Estimated by a model fitted to DFT

We ran ML-r2SCAN+rVV10 on BaF2(110) (Fm-3m) on top of ScPtSb(110) (F-43m) and found that its W_sep is 1.1 J/m2. When PdCoO2(01-15) (R-3m) on top of SrZrO3(100) (Pm-3m) is calculated with ML-r2SCAN+rVV10 (remark: this method failed a lab check: work of separation), the W_sep is 1.6 J/m2. When VP(10-10) (P6_3/mmc) on top of Ba2PbO4(001) (I4/mmm) is calculated with ML-r2SCAN+rVV10 (remark: this method failed a lab check: work of separation), the W_sep is 1.1 J/m2. When FePt(100) (P4/mmm) on top of RbHoSe2(0001) (R-3m) is calculated with ML-r2SCAN+rVV10 (remark: this method failed a lab check: work of separation), the W_sep is 0.5 J/m2. When K(100) (Im-3m) on top of W2B(101) (I4/mcm) is calculated with ML-r2SCAN+rVV10, the W_sep is 1.1 J/m2. We ran ML-r2SCAN+rVV10 on P42/mnm RuO2(110) on P4/mmm NbRu(101) and found that its W_sep is 4.3 J/m2. When LaCu2(0001) (P6/mmm) on top of GaP(111)B (F-43m) is calculated with ML-r2SCAN+rVV10 (remark: this method failed a lab check: work of separation), the W_sep is 2.3 J/m2. We ran ML-r2SCAN+rVV10 on Ir(100) (Fm-3m) on top of Pt2Si3(0001) (P6_3/mmc) and found that its W_sep is 4.6 J/m2. When Ge(111) (Fd-3m) on top of CaMg2N2(10-11) (P-3m1) is calculated with ML-r2SCAN+rVV10, the W_sep is 1.1 J/m2. When BaO(100) (Fm-3m) on top of Na2PtO2(011) (Immm) is calculated with ML-r2SCAN+rVV10, the W_sep is 0.5 J/m2. We ran ML-r2SCAN+rVV10 on NbAs(101) (I4_1md) on top of Y2C(0001) (R-3m) and found that its W_sep is 3.4 J/m2. When TiSi2(001) (Cmcm) on top of TiAl3(001) (I4/mmm) is calculated with ML-r2SCAN+rVV10, the W_sep is 3.1 J/m2. When ZrTe3(10-1) (P2_1/m) on top of GaN(110) (F-43m) is calculated with ML-r2SCAN+rVV10 (remark: this method failed a lab check: work of separation), the W_sep is 0.7 J/m2. We ran ML-r2SCAN+rVV10 on Ac(110) (Fm-3m) on top of AlInAs2(112) (P-4m2) [zincblende (110)] (remark: this method failed a lab check: work of separation) and found that its W_sep is 1.9 J/m2. We ran ML-r2SCAN+rVV10 on Pd2B(101) (Pnnm) on top of GaN(11-20) (P6_3mc) (remark: this method failed a lab check: work of separation) and found that its W_sep is 1.8 J/m2. When Ni2In3(01-11) (P-3m1) on top of Nb3Au(111) (Pm-3n) is calculated with ML-r2SCAN+rVV10, the W_sep is 3 J/m2. We ran ML-r2SCAN+rVV10 on PrCd(100) (Pm-3m) on top of TaB2(0001) (P6/mmm) and found that its W_sep is 3.8 J/m2. We ran ML-r2SCAN+rVV10 on HoS(100) (Fm-3m) on top of SrMg(100) (Pm-3m) and found that its W_sep is 1 J/m2. We ran ML-r2SCAN+rVV10 on TaO2(100) (P4_2/mnm) on top of PtGe2(010) (Pnnm) and found that its W_sep is 0.8 J/m2. When the interface between La(111) and CoSi2(110) is calculated with ML-r2SCAN+rVV10 (remark: this method has passed no lab check, and failed one on pairs that react), the W_sep is 3.1 J/m2. When PtIn2(110) (Fm-3m) on top of TiSi2(010) (Cmcm) is calculated with ML-r2SCAN+rVV10, the W_sep is 2.5 J/m2. We ran ML-r2SCAN+rVV10 on Ru(10-10) (P6_3/mmc) on top of MgWO4(110) (P2/c) (remark: this method failed a lab check: work of separation) and found that its W_sep is 1.5 J/m2. We ran ML-r2SCAN+rVV10 on Pt2B(0001) (P6_3/mmc) on top of ZrTe2(0001) (P-3m1) and found that its W_sep is 1.3 J/m2. We ran ML-r2SCAN+rVV10 on Pbam Ru5Si3(110) on Pnma Sb2Se3(100) (remark: this method failed a lab check: work of separation) and found that its W_sep is 2.2 J/m2.